Learned estimates of DFT results for known or invented materials (not first-principles results).

* ZrP$_{2}$Se$_{6}$ in R3, no. 146: ML-r²SCAN+rVV10 shifted to the HSE06 gap RI at 589 nm (along c) 2.91
* K2TiTeO6 in P21/c: ML-r²SCAN shifted to the HSE06 gap RI at 589 nm (along c) 2.05